Neural-network predictions for real and hypothetical materials

non-crystalline Bi0.54Al0.32Zr0.14O1.57
functional: ML-r²SCAN+rVV10
remark: a learned potential made the glass
mass per unit volume: 6.83 g/cm^3

non-crystalline Ta0.58Zn0.42O1.87
functional: ML-r²SCAN+rVV10
remark: a learned potential made the glass
mass per unit volume: 7.25 g/cm^3